Estimates, from a fitted model

For each compound: ML-estimated elastic constant c12 [GPa]; ML-estimated enthalpy of formation from the elements [eV/atom]
ordered Rb₀.₅Na₀.₅Bi₃S₂O₅ 29 -1.24
Cs3DyBr3Cl3 9 -2.33
Au₀.₉Co₀.₁ 140 0.06
CrCoZn 100 -0.05
ZrCo2O4 130 -2.33
K₃Mn₂Br₇ 12 -1.65
Nb₀.₇₅Ta₀.₂₅N 200 -1.23
Y₄Cd₃ 41 -0.35
Nb₃Fe₂W₅ 170 -0.04
V₀.₇₅Cr₀.₂₅ 130 -0.04
Mg₀.₀₈Al₁.₉₉Zn₀.₇₄Fe₀.₁₇₁Cu₀.₀₀₉O₄ 170 -3.06
Cu₀.₃₃Ni₀.₆₇ 140 -0.01
Fe2.925Ca0.081Mg0.069Al1.9Ge2.25Si0.75O12 120 -2.37
Cs₂LiBiCl₆ 12 -1.77
CuPtO₂ 120 -0.67
K4BaW3O12 28 -2.47